Properties predicted by machine learning for possibly hypothetical materials:

Compound	Symmetry	Method	Estimated bandgap [eV]
Hf8N5	R-3m	ML-DFT (r2SCAN)	0.00
Cs3Nb3MoTe8	P63/mmc	ML-r2SCAN+rVV10	0.57